A fitted model's guesses for real and hypothetical materials:

crystal  symmetry  system  theory  remark  result
CF7N7O4  P-1  -  ML-r²SCAN+rVV10  -  modulus of elasticity in tension 14.9 GPa
V3Te4S2  P-6m2  -  ML-r²SCAN+rVV10  -  magnetic moment per atom 0.007 μ_B/atom
La3Al3Cu3Os2Au  P-62m  -  ML-r2SCAN  -  ε2^inter(0.75 eV) 50.8
CuVO(AsO4)  Pnma  -  ML-r²SCAN+U  -  E(lowest non-FM order) − E(FM) -7 meV per magnetic atom
Nb4C3N  R-3m  neutral N vacancy  ML-r2SCAN  -  change in net magnetic moment per vacancy -0.002 Bohr magnetons
V5BMo4  P4/mmm  -  ML-r2SCAN  -  N(EF) 0.638 per eV per atom
LaIrGe2  Immm  neutral V_La defect, lanthanum chemical potential at its upper limit  ML-r2SCAN  -  ΔM_tot 0.00 Bohr magnetons
CaZrP2  P-3m1  -  ML-r2SCAN  -  formation enthalpy with spin-orbit coupling -1.47 eV/atom
Hf3Zr3Al6Ir2  P21/m  -  ML-r2SCAN  -  density of states at the Fermi level 0.461 per eV per atom
SrLaSnIr4S  R3m  -  ML-r2SCAN  -  L* 78.4
TaPt2Cu2  C2/m  -  ML-r2SCAN  -  worst-axis resistivity scaling figure of merit ρ0 × λ 24.1 ×10⁻¹⁶ Ω m²
c-BN(001)/NbPt2 interface  -  -  ML-r²SCAN with HSE06 band edges  this method failed a lab check  hole barrier height 2.42 eV